SrWTeO₅F₂ in P2₁/c | ML-r²SCAN shifted to the HSE06 gap | RI (long-wavelength limit) 1.9